ML-r²SCAN predicts that In3Pd on amorphous HfO2 (remark: a learned potential made the glass; this method failed a lab check) has an effective work function of 4.02 eV.
ML-r²SCAN predicts that crystalline HfMnN2 on amorphous HfO2 (remark: a learned potential made the glass; this method failed a lab check) has an effective work function of 3.78 eV.
ML-r²SCAN predicts that crystalline MoTi on amorphous zirconia, interfacial oxygen 2 nm⁻² (remark: a learned potential made the glass; this method failed a lab check) has an effective work function of 3.69 eV.
ML-r²SCAN gives ZnTa₃ on amorphous zirconia, interfacial oxygen 7 nm⁻² (remark: a learned potential made the glass; this method failed a lab check) an effective work function of 4.02 eV.
ML-r²SCAN predicts that Sr₃Fe on amorphous hafnium oxide (remark: a learned potential made the glass; this method failed a lab check) has an effective work function of 3.24 eV.
ML-r²SCAN gives crystalline Mo₃HfN₄ on amorphous alumina, interfacial oxygen 2 nm⁻² (remark: a learned potential made the glass; this method failed a lab check) an effective work function of 4.26 eV.
ML-r²SCAN gives TcSi on amorphous alumina, interfacial oxygen 7 nm⁻² (remark: a learned potential made the glass; this method failed a lab check) an effective work function of 5.00 eV.
ML-r²SCAN predicts that V₃Hf on amorphous zirconia (remark: a learned potential made the glass; this method failed a lab check) has an effective work function of 3.79 eV.
ML-r²SCAN predicts that largely disordered Y3Pt on amorphous Al2O3 (remark: a learned potential made the glass; this method failed a lab check) has an effective work function of 3.30 eV.
ML-r²SCAN gives Y₃Au on amorphous alumina, interfacial oxygen 2 nm⁻² (remark: a learned potential made the glass; this method failed a lab check) an effective work function of 3.35 eV.
ML-r²SCAN predicts that W₃Co on amorphous hafnium oxide (remark: a learned potential made the glass; this method failed a lab check) has an effective work function of 3.95 eV.
ML-r²SCAN gives crystalline TiAlN₂ on amorphous zirconia, interfacial oxygen 2 nm⁻² (remark: a learned potential made the glass; this method failed a lab check) an effective work function of 3.81 eV.
ML-r²SCAN predicts that CuAg on amorphous alumina (remark: a learned potential made the glass; this method failed a lab check) has an effective work function of 4.07 eV.
ML-r²SCAN gives Co₃Pt on amorphous zirconia (remark: a learned potential made the glass; this method failed a lab check) an effective work function of 4.56 eV.
ML-r²SCAN predicts that Co3Si on amorphous ZrO2 (remark: a learned potential made the glass; this method failed a lab check) has an effective work function of 4.33 eV.
ML-r²SCAN predicts that BiY on amorphous alumina (remark: a learned potential made the glass; this method failed a lab check) has an effective work function of 3.44 eV.